Estimates from a network trained on simulations for known or invented materials (not first-principles results).

Within ML-r²SCAN, amorphous Sc-Si-O-N (cation ratio Sc:Si = 70:30, N/(N+O) = 0.22) (remark: a learned potential made the glass) is found to have a static relative permittivity εr of 16.
Na(110) on Ta2O5(110) (B-type pentoxide structure) was studied in ML-r²SCAN+rVV10 (remark: this method failed a lab check), where its ideal work of separation (W_sep) equals 1.2 J/m^2.